Calculated results with some random noise added

Si (elemental silicon), substitutional N impurity neighboring a substitutional Sn impurity; approximate hybrid DFT (HSE06); binding energy (positive if they attract) (N_Si(-1) + Sn_Si(0) → N_Si–Sn_Si(-1)) 0.34 eV